Within an ML model of a dielectric-dependent hybrid+SOC, the Sr0.5Pb0.5Sn0.5Zr0.5O3/BaTiO3 interface, pseudomorphic on NdScO3(001) (remark: this method failed a lab check) is found to have a conduction band offset ΔEc (positive if lower in Sr0.5Pb0.5Sn0.5Zr0.5O3) of -1.50 eV.
orthorhombic PtAuZn (Amm2) was studied in ML-DFT-r2SCAN, where its estimated Eg equals 0.00 eV.
Within ML-r2SCAN with HSE06 band edges, interstitial H in CuVO3 (R-3) (remark: further charges may be stable) is found to have an acceptor ionization energy (0/−1) of 1.37 eV.
Within ML-r2SCAN+rVV10, a-Ge0.37Te0.32Se0.31 (remark: a learned potential made the glass) is found to have a formation energy relative to the pure elements of -0.05 eV atom⁻¹.
Within ML-DFT-r2SCAN, cubic CaPd4Ag (F-43m) is found to have a G of 44.1 GPa.
orthorhombic CuFe4F14 (Pnnm) was studied in ML-r2SCAN+U, where its E_f equals -2.48 eV atom⁻¹.
a-AlYOx (Al:Y = 86:14) was studied in ML-DFT-HSE06 (remark: a learned potential made the glass), where its estimated E_gap (incl. tail states) equals 5.24 eV.
cubic KSbO3 (Fd-3m) was studied in ML-DFT-r2SCAN (remark: without LO-TO splitting), where its highest optical phonon frequency at Γ equals 794 cm⁻¹.
The (001) surface of TaNbAu (P4/nmm) was studied in an ML model of the study of adsorption in HSE06 (starting from r2SCAN's structures), where its adsorption energy E_ads of CO calculated with the HSE06 hybrid functional equals -0.79 eV.
Within ML-DFT-r2SCAN, Ba2NiSeO6 (Fm-3m) (at 300 K) is found to have an isotopically pure lattice thermal conductivity of 6.7 W m⁻¹ K⁻¹.
amorphous Sb25Te43Se32 was studied in ML-r2SCAN+rVV10 (remark: a learned potential made the glass), where its dens. equals 5.53 g cm⁻³.
tetragonal Sc9Cr9In4Ga2 (P4/mmm) was studied in ML-DFT-r2SCAN, where its E_f equals -0.22 eV atom⁻¹.